These calculated values have been blurred a little, so none is exact

| Compound | Space group | System | Functional | Remark | Result |
|---|---|---|---|---|---|
| 4H-SiC | - | B incorporated on the C sublattice | approximate DFT-HSE06 | - | trap level E_t − E_v (+/0) -0.13 eV |
| HfO2 | Pca21, No. 29 | defect pair of Sc incorporated on the Hf sublattice and Y incorporated on the Hf sublattice | approximate DFT-HSE06 | the host may rearrange around Sc_Hf–Y_Hf(+1); a lower state of Sc_Hf–Y_Hf(+1) may be missing; the host may rearrange around Sc_Hf–Y_Hf(0) | trap depth E_c − E_t (+/0) 5.77 eV |
| sapphire (Al2O3) | - | defect pair of C incorporated on the O sublattice and Cu at an interstitial site | approximate DFT-HSE06 | C_O–Cu_i(+5) can rearrange into a lower defect; C_O–Cu_i(+5) may not be converged; the host may rearrange around C_O–Cu_i(+5); a level of C_O–Cu_i may be missing | binding energy of the complex for (C_O–Cu_i)••••• from C_O••• + Cu_i•• (energy cost of separating the pair) -1.13 eV |